Q: What does ML-r2SCAN give for amorphous B2O3–SiO2–CaO (27.4 mol% B2O3, 43.3 mol% SiO2, 29.3 mol% CaO) (remark: a learned potential made the glass)?
A: The zero-frequency dielectric constant is 5.99.

Task: estimate the ML-r2SCAN result for CuAuIn2 (Imm2).
Answer: ΔEf -0.10 eV per atom